This document contains no calculations or measurements, only machine-learned estimates of what each named method would give. Some random noise has been added.

For the bulk-to-interface transfer energy (dopant energy at the best interface site minus that in the semiconductor) of substitutional nitrogen at an interface site in the V$_2$H/Si(001) stack (remark: an idealized interface), ML-estimated r2SCAN meta-GGA yields -2.7 eV.
Checked the ML-estimated HSE06 hybrid DFT association energy (neutral defects, energy cost of separating the pair) for the V_Ce-B_i associate in ceria (CeO2) and got 5.4 eV.
When the silicon-arsenic pair (SiO–AsO) in bixbyite In₂O₃ is treated with ML-estimated HSE06 hybrid DFT, the binding energy (positive if they attract) (between neutral defects) is about 0.14 eV.
Our ML-estimated HSE06 hybrid DFT estimate of the E_bind (neutral pair from neutral constituents, positive means attraction) for the Nb–Na complex (Nbᵢ–Naᵢ) in c-BN is 3.3 eV.
The short answer is that the ML-estimated HSE06 hybrid DFT trapping energy (energy released when the neutral cluster binds one more neutral interstitial) for one vanadium atom in an interstitial position held at a cluster of two Mg substituted next to a vacancy in α-Ge is 2.26 eV.
ML-estimated HSE06 hybrid DFT predicts the pair dissociation energy (energy needed to split the neutral pair into isolated neutral defects) for the first-neighbour pair formed by oxygen occupying one S site and an extra carbon atom on the monolayer in WS$_2$ monolayer to be about 1.3 eV.
For the minimum segregation energy (interface minus semiconductor interior, at the most favourable site) of the Mo_i defect at an interface site in the YPd$_3$/Si(001) stack (remark: an idealized interface), ML-estimated r2SCAN meta-GGA yields about -1.79 eV.
What does ML-estimated HSE06 hybrid DFT give for the interstitial-to-cluster binding energy of the zinc interstitial bound to a monovacancy with three Ge substituted in its first shell in diamond cubic Si (Fd-3m) (remark: all defects neutral)? 5.0 eV.
Result for the Cl_i defect held at a cluster of one Mg substituted next to a vacancy in Ge, ML-estimated HSE06 hybrid DFT level, interstitial trapping energy (energy before capture minus energy after, neutral charge states throughout): 2.59 eV.
For a system consisting of a H-for-O substitution next to the Na interstitial in hafnium zirconate (Pc, #7, ordered alloy structure), the ML-estimated HSE06 hybrid DFT binding energy (positive means attraction) for neutral defects is 2.6 eV.
For reference, the ML-estimated HSE06 hybrid DFT pair binding energy (> 0 is attractive) for neutral pair from neutral constituents for a nearest-neighbor Cr<sub>Sn</sub>–Mn<sub>i</sub> pair in cassiterite (tin(IV) oxide) is 3.4 eV.
This section concerns magnesium occupying one Ge site at the junction of FeGe and Ge(110) (remark: an idealized interface), whose interfacial dopant segregation energy in ML-estimated r2SCAN meta-GGA is -1.42 eV.
Q: What is the ML-estimated HSE06 hybrid DFT association energy (energy released on pairing, with all species neutral) for the first-neighbour pair formed by one silicon atom in place of a host W atom and the Re_W substitutional defect in WSe$_2$ monolayer? A: 1.1 eV.
Turning to Bi(0001) in contact with RuB$_2$(110) (ruthenium diboride type) across an interface containing sulfur at 0.86 monolayer coverage (remark: this method has passed no lab check, and failed one on pairs that react), the ML-estimated r2SCAN+rVV10 interfacial work of separation (both surfaces relaxed, impurity retained by the one that binds it more strongly) amounts to 0.6 J/m^2.
Within the ML-estimated HSE06 hybrid DFT approximation, the E_b (neutral pair from neutral constituents, positive means attraction) for the Re–C complex (Re_{Si}–C_{i}) in diamond cubic Si takes the value 2.1 eV.
When a Nb–Ca defect pair (Nb_{Ge}–Ca_{Ge}) in zincblende Si₀.₅Ge₀.₅ (ordered alloy) is treated with ML-estimated HSE06 hybrid DFT, the E_bind (isolated defects minus complex) for neutral pair from neutral constituents is about 1.8 eV.
